Q: What does ML-r2SCAN+U give for monoclinic ScTlCuSiSeO5 (P21, #4)?
A: The estimated bandgap is 1.25 eV.

Q: What does ML-r2SCAN+rVV10 with HSE06 band edges give for Ia-3 In2O3(110) on F-43m AlSb(111)B?
A: The valence band offset (In2O3 relative to AlSb) is -2.70 eV.

Q: What does ML-r2SCAN meta-GGA give for Sn11Bi4 (F-43m)?
A: The estimated bandgap is 0.00 eV.

Task: estimate the ML-r2SCAN+rVV10 result for Sb3TeSeS3 (P1) (at 300 K).
Answer: κL (isotopically pure) 0.78 W/(m K)

Task: estimate the ML-r2SCAN+rVV10 result for CdZn3Te4 (P-43m).
Answer: bulk modulus B 48.9 GPa

Task: estimate the ML-r2SCAN meta-GGA result for monoclinic K2PdSe2 (P21, #4).
Answer: shear elastic modulus 13.7 GPa

Q: What does ML-r2SCAN+rVV10 give for Ho2O3(110) with an OsP2(101) overlayer (remark: this method failed a lab check)?
A: The work of separation is 1.43 J/m2.

Q: What does ML-r2SCAN with hybrid band edges give for amorphous Zr0.6Zn0.4O1.6 in contact with InP (remark: a learned potential made the glass; this method failed a lab check)?
A: The conduction-edge offset (Zr0.6Zn0.4O1.6 relative to InP) is 2.00 eV.